Estimates only: a machine-learned model predicted what each named method would give, and no value below is a calculation or measurement. Some random noise has been added.

The surrogate HSE06 prediction for the binding energy (neutral pair relative to its separate neutral parts, positive if bound) of Ta occupying one B site immediately neighbouring As occupying one N site in bulk hexagonal BN is about 1.66 eV.
At the surrogate HSE06 level, the binding energy (separated minus paired, all defects neutral) for an interstitial Nb atom in the first coordination shell of the Zr_i defect in Y2O3 is 0.7 eV.
At the surrogate HSE06 level, the pairwise binding energy for Ta substituting for Hf immediately neighbouring Zr occupying one Hf site in monoclinic HfO2 (remark: all defects neutral) is about 0.9 eV.
The surrogate HSE06 number for the binding energy of Si3N4 containing an empty Si lattice site and Pd at a site normally held by Si as nearest neighbours (remark: all defects neutral) is 3.5 eV.
Modelling a single H atom replacing S as a nearest neighbour of Ba occupying one W site in monolayer WS2 (remark: all defects neutral) with surrogate HSE06, one finds that the defect-defect binding energy is 2.78 eV.
The surrogate HSE06 value of the defect-pair binding energy for the defect formed when the Zn vacancy captures an extra F atom between lattice sites in zinc-blende ZnSe (remark: all defects neutral) is 1.1 eV.
Within the surrogate HSE06 approximation, the binding energy (drop in energy from two distant neutral defects to one neutral pair) for monolayer MoSe2 in which the Mo monovacancy has captured an added Co atom on top of the layer takes the value about 4.5 eV.
For the first-neighbour pair formed by Ti on the B sublattice and substitutional C on the B site in zinc-blende BAs (remark: all defects neutral), the surrogate HSE06 pair binding energy is 1.6 eV.
We report the surrogate HSE06 neutral binding energy (referenced to the two isolated neutral defects, positive if pairing is favoured) for a single Au interstitial directly beside one Ag atom in an interstitial position in Si3N4 as 2.6 eV.
The predicted neutral complex binding energy for the Ba-on-Si substitution in the first coordination shell of the C_i defect in HfSiO4 (I41/amd), using surrogate HSE06, is 4.7 eV.
